Approximate values from a learned model for materials that may not exist:

formula & functional & remark & static relative permittivity ε_r \\
\hline
melt-quenched amorphous 41.7HfO2·39.3SiO2·9.5Al2O3·9.5Ta2O5 & ML-r²SCAN & a learned potential made the glass & 10 \\
melt-quenched amorphous 61.1TiO2·29.2Ta2O5·9.7Al2O3 & ML-r²SCAN & a learned potential made the glass & 20 \\
amorphous Al48Zr45Ti7 oxynitride with 20% N & ML-r²SCAN & a learned potential made the glass & 18 \\
melt-quenched amorphous W41Te59 & ML-r²SCAN & a learned potential made the glass & 19 \\
melt-quenched amorphous 61ZnO·23WO3·16PbO & ML-r²SCAN & a learned potential made the glass & 15 \\
melt-quenched amorphous As42Te28Se30 & ML-r²SCAN & a learned potential made the glass & 17 \\
melt-quenched amorphous Hf0.69Y0.31O1.296N0.366 & ML-r²SCAN & a learned potential made the glass & 21 \\
melt-quenched amorphous 79GeO2·21ZrO2 & ML-r²SCAN & a learned potential made the glass & 8 \\
melt-quenched amorphous 70.9Na2O·29.1SiO2 & ML-r²SCAN & a learned potential made the glass & 8 \\
melt-quenched amorphous Si4As26Se70 & ML-r²SCAN & a learned potential made the glass & 10 \\
amorphous N57Ge23Si20 oxide & ML-r²SCAN & a learned potential made the glass & 6.1 \\
melt-quenched amorphous 52.4ZnO·40.6WO3·7In2O3 & ML-r²SCAN & a learned potential made the glass & 12 \\
melt-quenched amorphous Si0.74Zr0.16Y0.1O0.583N0.911 & ML-r²SCAN & a learned potential made the glass & 11 \\
amorphous Ta59Ni41 oxide & ML-r²SCAN & a learned potential made the glass & 17 \\
melt-quenched amorphous 28.6In2O3·50.3SnO2·7.5Ga2O3·13.6ZnO & ML-r²SCAN & a learned potential made the glass & 15 \\
melt-quenched amorphous Fe21Si5B34H40 (mass density 2.007 g cm⁻³) & ML-r²SCAN & a learned potential made the glass & 13 \\
amorphous Si64Y28Al8 oxynitride with 50% N & ML-r²SCAN & a learned potential made the glass & 11 \\
amorphous Ti52Ta31Te13Nb4 oxide & ML-r²SCAN & a learned potential made the glass & 24 \\
amorphous Sn78In11Si11 oxide & ML-r²SCAN & a learned potential made the glass & 14 \\
melt-quenched amorphous 55.7Ta2O5·33Al2O3·11.3TiO2 & ML-r²SCAN & a learned potential made the glass & 14 \\
melt-quenched amorphous 56ZnO·29SnO2·15SiO2 & ML-r²SCAN & a learned potential made the glass & 12 \\
amorphous P9Si13Sb8Se70 & ML-r²SCAN & a learned potential made the glass & 10 \\
amorphous In70Si30 oxynitride with 62% N & ML-r²SCAN & a learned potential made the glass & 17 \\
melt-quenched amorphous 42.4TiO2·21.2Ta2O5·24.2GeO2·12.1SiO2 & ML-r²SCAN & a learned potential made the glass & 15 \\
amorphous Ge26Se61Te13 & ML-r²SCAN & a learned potential made the glass & 10 \\
melt-quenched amorphous 48.7Al2O3·19.3Sc2O3·31.9HfO2 & ML-r²SCAN & a learned potential made the glass & 13 \\
amorphous S37Ge22Te41 & ML-r²SCAN & a learned potential made the glass & 14 \\
melt-quenched amorphous 58GeO2·19.7TiO2·18.7ZrO2·3.6Nb2O5 & ML-r²SCAN & a learned potential made the glass & 11 \\
amorphous P18Se64Te18 & ML-r²SCAN & a learned potential made the glass & 15 \\
melt-quenched amorphous 69TiO2·23GeO2·8HfO2 & ML-r²SCAN & a learned potential made the glass & 21 \\
melt-quenched amorphous 50ZrO2·31ZnO·19HfO2 & ML-r²SCAN & a learned potential made the glass & 21 \\
melt-quenched amorphous 44.2HfO2·33.1ZrO2·12.3Y2O3·10.4Al2O3 & ML-r²SCAN & a learned potential made the glass & 19 \\